Every entry in this file is a machine-learned estimate of what the listed functional would return, not a calculated or measured result. Some random noise has been added.

What does ML-predicted r2SCAN give for the segregation energy (final minus initial energy as the dopant leaves the semiconductor interior for the best interface site) of the Mn_i defect in the interfacial region of amorphous Ga0.7La0.3O1.5/Si(001) (remark: an idealized interface; a learned potential made the glass)? -0.18 eV.
Property: segregation energy (energy change on moving the dopant from inside the semiconductor to its most stable interface site); system: a single Ru interstitial in the interfacial region of Ni2Ge (Co2Si type)/Ge(001) (remark: an idealized interface); ML-predicted r2SCAN value: about -3.19 eV.
Using ML-predicted r2SCAN, we find that the interface segregation energy (lowest-energy interface site minus semiconductor bulk site) for C at a site normally held by Si at the Pt (fcc)/Si(111) interface (remark: an idealized interface) is -0.53 eV.
For one Al atom in an interstitial position at an interface site in the amorphous Tb2O3/Si(001) stack (remark: an idealized interface; a learned potential made the glass), the ML-predicted r2SCAN bulk-to-interface transfer energy (dopant energy at the best interface site minus that in the semiconductor) is -4.27 eV.
System: a substitutional Sn atom at the interface of Pd5In3 (relaxed from COD 1539292) on Si(111) (remark: an idealized interface); functional: ML-predicted r2SCAN; segregation energy per dopant atom: -1.0 eV.
When Ca5Si3 on Ge(111) with a single Zn interstitial at the interface (remark: an idealized interface) is treated with ML-predicted r2SCAN, the interfacial segregation energy (energy at the preferred interface site, taking the semiconductor interior as zero) is -3.0 eV.
In this work, the interface segregation energy (referenced to the dopant inside the semiconductor, negative if the best interface site attracts it) for an extra Li atom between lattice sites at the Ti5Ge3 (Mn5Si3 type)/Ge(001) interface (remark: an idealized interface) at the ML-predicted r2SCAN level is about -0.71 eV.
For an interstitial Co atom at the Si(111) face beneath a layer of TiGe2 (C54) (remark: an idealized interface), the ML-predicted r2SCAN best-site segregation energy (interface minus semiconductor interior) is -1.8 eV.
Our ML-predicted r2SCAN estimate of the solute segregation energy (energy with the dopant at its preferred interface site less that with it in the semiconductor) for interstitial Cr at the Ge(001) face beneath a layer of Y2Au (relaxed from COD 2018284) (remark: an idealized interface) is -2.2 eV.
The ML-predicted r2SCAN prediction for the energy of segregation (dopant at the optimal interface site minus dopant in the semiconductor) of interstitial Pd at the interface between Nb and Si(001) (remark: an idealized interface) is -2.0 eV.
Density functional theory with ML-predicted r2SCAN puts the interface segregation energy (referenced to the dopant inside the semiconductor, negative if the best interface site attracts it) for N at a site normally held by Ge at the interface that Ge(111) forms with Ta2C (remark: an idealized interface) at -2.99 eV.
Our ML-predicted r2SCAN estimate of the interface segregation energy for an interface between Ni3Si and Ge(111) containing N on a host lattice site (remark: an idealized interface) is about -1.78 eV.
The ML-predicted r2SCAN functional places the interfacial segregation energy for one Mg atom in place of a host Si atom at the interface that Si(001) forms with WGe2 (MoSi2 type) (remark: an idealized interface) at -3.1 eV.
In ML-predicted r2SCAN, the interface segregation energy associated with the Co_i defect at the boundary between Ge(001) and a film of Ta (remark: an idealized interface) is -2.2 eV.
This section concerns a single vanadium interstitial at the Cr3Si/SiGe(001) interface (remark: an idealized interface), whose segregation energy (minimum dopant energy over interface sites minus its energy within the semiconductor) in ML-predicted r2SCAN is -3.0 eV.
